formula & space group & system & functional & remark & result \\
\hline
Mg2NiSeO6 & C2/c & at 300 K & ML-r²SCAN+U & - & phonon thermal conductivity of the isotopically pure crystal 14.5 W m⁻¹ K⁻¹ \\
monoclinic ordered SiSe0.0625S1.9375(110) surface & C2 & - & ML-r²SCAN+rVV10 & - & γ_surf 0.24 J/m2 \\
tetragonal CaGaN & P4/nmm & - & ML-r²SCAN, from the Fermi surface & - & mean plasma energy ħω_p 4.38 eV \\
triclinic ordered PuZn0.4Hg0.6H2Cl8 & P-1 & - & ML-r²SCAN+rVV10 & - & hole mass 12.3 m_e \\
largely disordered Zr3Cr gate electrode on a-ZrO2, with 4.5 interfacial O atoms per nm² & - & - & ML-r2SCAN & a learned potential made the glass; this method failed a lab check & effective gate work function φm,eff 3.56 eV \\
monoclinic La6ZnGe2(100) surface & P2_1/c & - & ML-r2SCAN & - & γ_surf 0.81 J/m2 \\
tetragonal copper aluminum disulfide (101) contacted by titanium disilicide (010) (Cmcm) & - & - & ML-r²SCAN+rVV10 with HSE06 band edges & this method failed a lab check & barrier height ΦBn 1.58 eV \\
a-Se-Te-Sb (36 at.% Te and 5 at.% Sb, balance Se) & - & - & ML-r²SCAN+rVV10 & a learned potential made the glass & elastic modulus 16.2 GPa \\
zinc selenide–GaAs1−xPx (x = 0.6875) heterointerface, (001) orientation, at the in-plane lattice constant of GaAs & - & - & ML-HSE06 + SOC & this method failed a lab check & CBO (GaAs0.3125P0.6875 − ZnSe) 0.10 eV \\
Co-Fe-P metallic glass (35 at.% Fe and 19 at.% P, balance Co) & - & - & ML-r2SCAN & a learned potential made the glass & formation energy relative to the pure elements -0.12 eV/atom \\
a-Si0.875N0.125:H (20 at.% H, mass density 2.014 g cm⁻³) & - & - & ML-r²SCAN+rVV10 & a learned potential made the glass & elastic modulus 80 GPa \\
I4/mmm Ba4Sb2O(001) on I4/mmm Ba2HfS4(001) & - & - & ML-r²SCAN+rVV10 & this method failed a lab check & interface separation energy 0.64 J/m2 \\
TiZn2/silicon(001) interface & - & - & ML-r²SCAN with HSE06 band edges & this method failed a lab check & barrier height ΦBn 0.32 eV \\
monoclinic Ba2CaGa2P4 & C2/m & vacancy on the P sublattice & ML-r²SCAN+rVV10 with HSE06 band edges & further charges may be stable & (+/0) level relative to the valence band maximum 0.76 eV \\
Ba4TiNb6P2O26 & C2/c & - & ML-r2SCAN & - & r2SCAN high-frequency relative permittivity 4.11 \\
trigonal Pt2Zn3(10-10) surface & P-3m1 & - & ML-r2SCAN & - & adsorption energy of H2O calculated with the r²SCAN functional -0.51 eV \\